Learned estimates of DFT results for known or invented materials (not simulated directly).

* MgPb on amorphous SiO2: ML-r2SCAN (remark: a learned potential made the glass; this method failed a lab check) effective gate work function φm,eff 3.60 eV
* SrHf0.25Ge0.75O3/BiAl0.5Lu0.5O3 on BaSn0.25Ti0.75O3(001): an ML model of a dielectric-dependent hybrid + SOC (remark: this method failed a lab check) conduction-band edge of BiAl0.5Lu0.5O3 above that of SrHf0.25Ge0.75O3 0.01 eV
* Ga36 N35 Sb1 [P3m1]: ML-G0W0 with spin-orbit coupling estimated band-gap energy 1.93 eV
* gamma-orthorhombic B, Be_B defect: ML-HSE06 (remark: further charges may be stable) trap level Et − Ev (+/0) 0.60 eV
* In13 La3 Mg3 Rh2 [P2/c]: ML-r2SCAN compression modulus 62 GPa
* spinel CaFe2O4: ML-r²SCAN+U and HSE06 static relative permittivity 17.1
* crystalline Nb3Ir on amorphous Al2O3: ML-r2SCAN (remark: a learned potential made the glass; this method failed a lab check) effective gate work function φm,eff 4.14 eV
* Cl1 Nd1 O1 [Pmmn], Va_O defect, at the allowed chemical potentials that minimize its formation energy: ML-r²SCAN+rVV10 with HSE06 band edges (remark: further charges may be stable) formation energy (EF = Eg/2) -1.00 eV